Surrogate-model predictions for real and hypothetical materials (not first-principles results):

ML-r2SCAN+D3 run on As35S18Te47 glass (remark: a learned potential made the glass) finished: formation energy = 0.07 eV/atom